Properties predicted by machine learning for materials that may not exist.

ML-r²SCAN and r²SCAN+rVV10 run on Sb2Si3O9 (P63/m) finished: static dielectric constant κ = 7.7
ML-r²SCAN run on NaMgSbTeS2 (C2/c) finished: static dielectric constant κ = 25.1
ML-r²SCAN and r²SCAN+rVV10 run on TaO2Cl2 (P-1) finished: static dielectric constant κ = 8.0
ML-r²SCAN run on Mn2B2O7 (Fd-3m) finished: static dielectric constant κ = 17.2